Estimated by a model fitted to DFT

## orthorhombic Sb2S3(101) on an orthorhombic La3TaO7(001) substrate
ML-r2SCAN+rVV10 results
work of interfacial separation: 0.6 J/m^2

## hexagonal Ru7B3(0001) on a trigonal HfSe2(0001) substrate
ML-r2SCAN+rVV10 results
remark: this method failed a lab check: work of separation
work of interfacial separation: 1.64 J/m^2

## P-62m TaN(11-20) on P63/mmc Ru(0001)
ML-r2SCAN+rVV10 results
work of interfacial separation: 3.13 J/m^2

## orthorhombic Ni3B(010) on a CaF2-type NiSi2(111) substrate
ML-r2SCAN+rVV10 results
work of interfacial separation: 4.46 J/m^2

## Pm-3m SrHg(100) on P-3m1 Co2AlSi2(0001)
ML-r2SCAN+rVV10 results
work of interfacial separation: 2.26 J/m^2

## orthorhombic Nb3B4(001) on a cubic Si(110) substrate
ML-r2SCAN+rVV10 results
remark: this method failed a lab check: work of separation
work of interfacial separation: 3.88 J/m^2

## Pm-3m RuAl(110) on P41212 SiO2(101)
ML-r2SCAN+rVV10 results
remark: this method failed a lab check: work of separation
work of interfacial separation: 2.36 J/m^2

## tetragonal InGaSb2(100) [zincblende (110)] on a tetragonal AgInS2(101) substrate
ML-r2SCAN+rVV10 results
work of interfacial separation: 0.74 J/m^2